Compound  Symmetry  Theory  Lateral contraction ratio ν
Sr2Pd3GaTi4  P4mm  ML-DFT (r2SCAN)  0.327
Ti5Pd3  P63/mcm  ML-DFT (r2SCAN)  0.353
Sr3AlO4F  Pnma  ML-DFT (r2SCAN)  0.263
Hf3Ti3V2Ga20Fe8  Cmcm  ML-DFT (r2SCAN)  0.247
U3CoGe  P21/m  ML-DFT (r2SCAN)  0.295
Sr8Ag2Bi2S15  P2/c  ML-r2SCAN+rVV10  0.285
Pt9Au2Sn  P4/mmm  ML-DFT (r2SCAN)  0.406
MnCoNiSi2  I-4m2  ML-DFT (r2SCAN)  0.273
C11H13N5O4S  P-1  ML-r2SCAN+rVV10  0.312
Al6Ga6NiIr  P42/mmc  ML-DFT (r2SCAN)  0.300
CaLa6Si  C2/m  ML-DFT (r2SCAN)  0.252
CuIr2RuRh2W2  P-3m1  ML-DFT (r2SCAN)  0.292
RuCuGa2  Pmc21  ML-DFT (r2SCAN)  0.317
Pt2Ni2In3  C2/m  ML-DFT (r2SCAN)  0.364
SrCoCuSn  F-43m  ML-DFT (r2SCAN)  0.282
SrAgGe  P213  ML-DFT (r2SCAN)  0.353
ordered Hf0.5Zr4.5Mn  P4/mmm  ML-DFT (r2SCAN)  0.300
Sc5Mn2NbGa3  Amm2  ML-DFT (r2SCAN)  0.263
Sc3CaGa2  P-3m1  ML-DFT (r2SCAN)  0.241
Ag3V(OH)6Cl2  R-3m  ML-r2SCAN+U  0.377
CsKPuF6  P-31c  ML-r2SCAN+U+rVV10  0.342
Ca3La2V30Si3Ge2Sb15  P-6m2  ML-DFT (r2SCAN)  0.230
CaIrZn3  P4/nmm  ML-DFT (r2SCAN)  0.370
Rb2AgVSe4  Fddd  ML-r2SCAN+rVV10  0.321